WNi₄Pt₃ (No. 12)
functional: ML-DFT (r2SCAN)
plasma frequency: 3.32 eV

SiO(SO₃) (No. 62)
functional: ML-r2SCAN+rVV10
estimated band gap: 5.60 eV